# Predictions of a model fitted to DFT for known or invented materials

Within ML-r2SCAN, SnAlCaN<sub>3</sub> (space group #2) is found to have a high-frequency relative permittivity of 5.24.
Ba5(AsO4)3Br (space group Pmn21) was studied in ML-r2SCAN, where its high-frequency relative permittivity equals 3.09.
Within ML-r2SCAN, La<sub>4</sub>N<sub>2</sub>Te<sub>2</sub>S (space group #12) is found to have a high-frequency relative permittivity of 7.71.
Within ML-r2SCAN, Ga<sub>37</sub>Ba<sub>3</sub>AsN<sub>38</sub> (space group #8) is found to have a high-frequency relative permittivity of 5.97.
Within ML-HSE06, ScSbO<sub>4</sub> (space group #65) is found to have a high-frequency relative permittivity of 3.92.
MnY3O7 (space group F-43m) was studied in ML-HSE06, where its high-frequency relative permittivity equals 4.77.
SnSrNaRbS<sub>4</sub> (space group #161) was studied in ML-HSE06, where its high-frequency relative permittivity equals 3.91.
BaAl<sub>2</sub>O<sub>4</sub> (barium monoaluminate) (space group #19) was studied in ML-r2SCAN, where its optical dielectric constant calculated with r2SCAN equals 2.92.
Ba18Al3CoO24 (space group P-31m) was studied in ML-HSE06, on the structure from r2SCAN+U, where its high-frequency relative permittivity equals 3.56.
Within ML-HSE06, MgTl<sub>2</sub>O<sub>4</sub> (space group #141) is found to have a high-frequency relative permittivity of 4.58.
Within ML-r2SCAN, SnGa<sub>8</sub>Cd<sub>15</sub>Ag<sub>8</sub>S<sub>32</sub> (space group #1) is found to have an optical dielectric constant calculated with r2SCAN of 6.04.
Within ML-r2SCAN, Ga<sub>11</sub>LaAs<sub>12</sub> (space group #156) is found to have an optical dielectric constant calculated with r2SCAN of 12.3.
RaIrF6 (space group Fm-3m) was studied in ML-HSE06, where its high-frequency relative permittivity equals 2.07.
PdGd<sub>4</sub>O<sub>7</sub> (space group #12) was studied in ML-r2SCAN and HSE06, where its high-frequency relative permittivity equals 4.61.
Within ML-r2SCAN, Ta<sub>2</sub>Tl<sub>3</sub>Rb<sub>8</sub>N<sub>6</sub>F<sub>9</sub> (space group #107) is found to have an optical dielectric constant calculated with r2SCAN of 3.70.
Sr2AgInAsPH2 (space group Pmna) was studied in ML-HSE06, where its high-frequency relative permittivity equals 8.0.
CuTaN2 (space group R-3m) was studied in ML-HSE06, on the structure from r2SCANh, where its high-frequency dielectric constant (HSE06) equals 10.8.
Within ML-r2SCAN, Cd<sub>3</sub>Zn<sub>3</sub>As<sub>4</sub>O<sub>12</sub> (space group #12) is found to have a high-frequency relative permittivity of 3.73.
CsSbIF<sub>3</sub> (space group #121) was studied in ML-HSE06, where its high-frequency relative permittivity equals 3.16.
Mn<sub>2</sub>Mg<sub>9</sub>La<sub>4</sub>O<sub>24</sub> (space group #43) was studied in ML-r2SCAN+U and HSE06, where its high-frequency relative permittivity equals 3.93.
BaSeF (space group #64) was studied in ML-HSE06, where its high-frequency relative permittivity equals 4.00.
IrZnY<sub>2</sub>O<sub>6</sub> (space group #14) was studied in ML-PBEsol+U, where its high-frequency relative permittivity equals 7.29.
Nb<sub>2</sub>Ta<sub>4</sub>Ca<sub>6</sub>O<sub>21</sub> (space group #1) was studied in ML-r2SCAN, where its high-frequency relative permittivity equals 4.49.
Within ML-r2SCAN, CaZr(BO<sub>3</sub>)<sub>2</sub> (calcium zirconium borate) (space group #139) is found to have a high-frequency relative permittivity of 3.37.
Within ML-HSE06, V<sub>3</sub>BiSr<sub>2</sub>O<sub>11</sub> (space group #2) is found to have a high-frequency relative permittivity of 3.88.
Within ML-HSE06, C<sub>15</sub>H<sub>20</sub>N<sub>2</sub>O<sub>3</sub> (space group #9) is found to have a high-frequency relative permittivity of 2.66.
Ta<sub>2</sub>RbKCs<sub>2</sub>N<sub>2</sub>O<sub>12</sub> (space group #160) was studied in ML-r2SCAN, where its high-frequency relative permittivity equals 2.92.
Within ML-HSE06, NiLa<sub>4</sub>O<sub>8</sub> (space group #65) is found to have a high-frequency relative permittivity of 5.06.
Ga<sub>2</sub>Mg<sub>4</sub>Ge<sub>2</sub>Te<sub>2</sub>S<sub>3</sub>O<sub>3</sub> (space group #12) was studied in ML-r2SCAN, where its optical dielectric constant calculated with r2SCAN equals 7.83.
KNH<sub>2</sub>SO<sub>3</sub> (potassium amidosulfonate) (space group #14) was studied in ML-HSE06, where its high-frequency relative permittivity equals 2.25.
Within ML-r2SCAN, Ga<sub>3</sub>In<sub>2</sub>Al<sub>3</sub>Sb<sub>4</sub>P<sub>12</sub> (space group #7) is found to have a high-frequency relative permittivity of 10.8.
MgAuInSe3 (space group P1) was studied in ML-HSE06, where its high-frequency relative permittivity equals 6.09.